Calculated results with some random noise added

We ran approximate HSE06 on a Ti dopant on a Hf site next to an O monovacancy (TiHf–VO) in monoclinic hafnium(IV) oxide in P21/c and found that its transition level above valence band (0/-1) is 4.59 eV. When an O dopant on a C site next to a Ti dopant on a Si site (OC–TiSi) in 4H-carborundum in P63mc is calculated with approximate HSE06, the transition level above valence band (+2/+1) is 1.55 eV.